Machine-learning estimates, not calculations

I-43m Pd16S7(110) on Im-3m Cr(110) / ML-estimated r²SCAN+rVV10 / separation work 3.93 J m-2
tetragonal WSi2(110) grown on rhombohedral NaLuS2(10-14) / ML-estimated r²SCAN+rVV10 (remark: this method failed a lab check: work of separation) / separation work 1.11 J m-2
P63/mmc Hf(0001) on Pm-3m ErMg(110) / ML-estimated r²SCAN+rVV10 / separation work 2.79 J m-2
P6/mmm AlB2(10-11) on P63/mmc Ru(10-10) / ML-estimated r²SCAN+rVV10 / separation work 4.18 J m-2
rhombohedral LaAlO3(10-14) grown on tetragonal Si3Ge(112) [diamond structure (110)] / ML-estimated r²SCAN+rVV10 / separation work 2.09 J m-2
Ni(001)/SiC(11−20) (4H type) / ML-estimated r²SCAN+rVV10 (remark: this method failed its lab check) / ideal work of separation (W_sep) 3.84 J m-2
Cmcm Fe3Al2Si4(010) on Fm-3m PbF2(111) / ML-estimated r²SCAN+rVV10 (remark: this method failed a lab check: work of separation) / separation work 1.41 J m-2
Co(0001) on ZrO2(100) (polar orthorhombic hafnia structure) / ML-estimated r²SCAN+rVV10 (remark: this method failed a lab check: a work of adhesion's change between two substrates) / ideal work of separation (W_sep) 1.48 J m-2
face-centered cubic Ni(111) grown on hexagonal WC(11-20) / ML-estimated r²SCAN+rVV10 / separation work 4.31 J m-2
cubic LaNi2(100) grown on tetragonal Co2B(211) / ML-estimated r²SCAN+rVV10 / separation work 3.57 J m-2
rhombohedral Y6WO12(01-12) grown on orthorhombic KO(110) / ML-estimated r²SCAN+rVV10 / separation work 1.16 J m-2
tetragonal CoPt(100) grown on tetragonal FePt(101) / ML-estimated r²SCAN+rVV10 / separation work 3.89 J m-2
P-3m1 La2O3(0001) on Pnma GdAlO3(110) / ML-estimated r²SCAN+rVV10 / separation work 1.47 J m-2
Tl(0001)/rock salt-structured KBr(110) / ML-estimated r²SCAN+rVV10 (remark: this method failed a lab check: a work of adhesion's change between two substrates) / ideal work of separation (W_sep) 0.3 J m-2
Pnma La2TiO5(100) on P4/nmm LaCuOSe(102) / ML-estimated r²SCAN+rVV10 / separation work 1.46 J m-2
tetragonal TaAs(001) grown on tetragonal WSi2(001) / ML-estimated r²SCAN+rVV10 / separation work 4.58 J m-2